Surrogate-model predictions

- zinc-blende gallium arsenide, niobium-on-gallium substitution complexed with a gallium-on-arsenic antisite defect: ML-estimated HSE06 pairing energy (Ga_As[2−] + Nb_Ga[0] → (Ga_As-Nb_Ga)[2−], positive if bound) 0.63 eV
- rock-salt magnesium oxide, carbon-on-oxygen substitution complexed with a boron-on-magnesium substitution: ML-estimated HSE06 pairing energy (Fermi level in the middle of the gap, positive if bound) 2.4 eV
- carbon in Fd-3m, substitutional chlorine atom complexed with a substitutional aluminum atom: ML-predicted HSE06 pairing energy (Al_C[−] + Cl_C[+] → (Al_C-Cl_C)[0], positive if bound) 2.42 eV
- 2H-WSe2 in P63/mmc, Br on Se's site next to Mo on W's site: surrogate HSE06 pairing energy (Br_Se[+] + Mo_W[0] → (Br_Se-Mo_W)[+], positive if bound) -0.04 eV
- rhombohedral LaAlO3 in R-3c, As on La's site next to interstitial K: ML-predicted HSE06 pairing energy (As_La[2−] + K_i[+] → (As_La-K_i)[−], positive if bound) 1.02 eV
- 4H-SiC in P63mc, Pt on C's site next to Sn on C's site: ML-predicted HSE06 pairing energy (neutral defects, positive if bound) 0.45 eV
- zinc-blende InP in F-43m, P on In's site next to Ti on In's site: estimated HSE06 pairing energy (P_In[+] + Ti_In[+] → (P_In-Ti_In)[2+], positive if bound) 0.06 eV
- hexagonal boron nitride, tungsten-on-boron substitution complexed with a niobium-on-boron substitution: ML-estimated HSE06 pairing energy (Fermi level at the valence band maximum, positive if bound) -2.76 eV
- wurtzite gallium nitride, phosphorus-on-gallium substitution complexed with a beryllium-on-gallium substitution: estimated HSE06 pairing energy (neutral defects, positive if bound) 3.44 eV
- alpha-calcium fluoride, interstitial potassium atom complexed with a germanium-on-calcium substitution: ML-HSE06 pairing energy (Fermi level in the middle of the gap, positive if bound) 0.42 eV
- diamond cubic Si in Fd-3m, interstitial Si next to interstitial Si: ML-HSE06 pairing energy (Si_i[0] + Si_i[0] → (Si_i-Si_i)[0], positive if bound) 3.64 eV
- cubic scandium oxide, lanthanum-on-scandium substitution complexed with a carbon-on-oxygen substitution: surrogate HSE06 pairing energy (neutral defects, positive if bound) 0.51 eV
- cubic indium oxide, niobium-on-indium substitution complexed with a magnesium-on-indium substitution: ML-estimated HSE06 pairing energy (Fermi level at the conduction band minimum, positive if bound) 0.91 eV
- hafnium oxide in Pca21, silicon-on-oxygen substitution complexed with an aluminum-on-hafnium substitution: surrogate HSE06 pairing energy (Al_Hf[−] + Si_O[2+] → (Al_Hf-Si_O)[+], positive if bound) 2.23 eV
- CuAu-I ordered In0.5Ga0.5As in P-4m2, indium vacancy complexed with a nitrogen-on-arsenic substitution, long-range-ordered alloy: estimated HSE06 pairing energy (N_As[0] + V_In[2−] → (N_As-V_In)[2−], positive if bound) 0.36 eV
- cubic gallium antimonide, interstitial chromium atom complexed with a phosphorus-on-antimony substitution: estimated HSE06 pairing energy (neutral defects, positive if bound) 0.29 eV
- cubic BAs in F-43m, Mn on B's site next to interstitial N: surrogate HSE06 pairing energy (Mn_B[0] + N_i[0] → (Mn_B-N_i)[0], positive if bound) 0.51 eV
- monoclinic zirconia, interstitial hydrogen atom complexed with an interstitial chlorine atom: estimated HSE06 pairing energy (Fermi level at the conduction band minimum, positive if bound) 0.11 eV
- quartz-type germanium dioxide, sulfur-on-oxygen substitution complexed with an oxygen-on-germanium antisite defect: ML-estimated HSE06 pairing energy (O_Ge[+] + S_O[0] → (O_Ge-S_O)[+], positive if bound) 2.66 eV
- tetragonal tin monoxide, interstitial vanadium atom complexed with a lanthanum-on-tin substitution: surrogate HSE06 pairing energy (La_Sn[−] + vanadium_i[2+] → (La_Sn-vanadium_i)[+], positive if bound) 0.93 eV
- InGaZnO4 in P2/m, Ti on Zn's site next to W on In's site, an ordered alloy: surrogate HSE06 pairing energy (Ti_Zn[2+] + W_In[3+] → (Ti_Zn-W_In)[5+], positive if bound) -1.44 eV
- zinc-blende Si0.5Ge0.5 in F-43m, silicon vacancy complexed with a beryllium-on-germanium substitution, long-range-ordered alloy: surrogate HSE06 pairing energy (neutral defects, positive if bound) 1.49 eV
- wurtzite ZnO in P63mc, Al on Zn's site next to interstitial Be: ML-HSE06 pairing energy (neutral defects, positive if bound) -0.94 eV
- zinc-blende ZnSe in F-43m, tungsten-on-zinc substitution complexed with a tin-on-zinc substitution: surrogate HSE06 pairing energy (Sn_Zn[0] + W_Zn[+] → (Sn_Zn-W_Zn)[+], positive if bound) 0.41 eV
- ZnTe in F-43m, Sr on Zn's site next to interstitial Mn: ML-predicted HSE06 pairing energy (Sr_Zn[0] + Mn_i[−] → (Sr_Zn-Mn_i)[−], positive if bound) 0.12 eV
- wurtzite AlN in P63mc, Br on N's site next to Ta on Al's site: ML-estimated HSE06 pairing energy (Br_N[0] + Ta_Al[2−] → (Br_N-Ta_Al)[2−], positive if bound) 1.63 eV
- diamond-cubic germanium, interstitial nickel atom complexed with an interstitial copper atom: estimated HSE06 pairing energy (Fermi level at the valence band maximum, positive if bound) 0.11 eV
- ordered Hf0.5Zr0.5O2 in Pc, lanthanum-on-zirconium substitution complexed with a cadmium-on-zirconium substitution, long-range-ordered alloy: estimated HSE06 pairing energy (Cd_Zr[2−] + La_Zr[−] → (Cd_Zr-La_Zr)[3−], positive if bound) -0.16 eV
- A-type lanthanum oxide, magnesium-on-lanthanum substitution complexed with a carbon-on-lanthanum substitution: ML-HSE06 pairing energy (neutral defects, positive if bound) 4.56 eV
- zinc-blende ZnS, magnesium-on-zinc substitution complexed with a lutetium-on-zinc substitution: ML-predicted HSE06 pairing energy (neutral defects, positive if bound) 0.07 eV
- monoclinic gallium oxide, copper-on-gallium substitution complexed with a beryllium-on-gallium substitution: estimated HSE06 pairing energy (neutral defects, positive if bound) 0.55 eV
- alpha-alumina in R-3c, phosphorus-on-oxygen substitution complexed with a germanium-on-aluminum substitution: ML-HSE06 pairing energy (Ge_Al[+] + P_O[0] → (Ge_Al-P_O)[+], positive if bound) 0.85 eV